Surrogate-model predictions

| formula | symmetry | case | theory | result |
|---|---|---|---|---|
| o-HfO2 | Pca2_1, No. 29 | pair made of a Re substitutional on Hf and a Mg substitutional on Hf | ML-predicted DFT-HSE06 | binding energy (positive if they attract) (Mg_Hf(0) + Re_Hf(+3) → Mg_Hf–Re_Hf(+3)) 0.46 eV |
| 4H-SiC | P63mc | Bi on C's site next to Ti on Si's site | estimated DFT-HSE06 | binding energy (positive if they attract) (Bi_C(+2) + Ti_Si(0) → Bi_C–Ti_Si(+2)) 0.82 eV |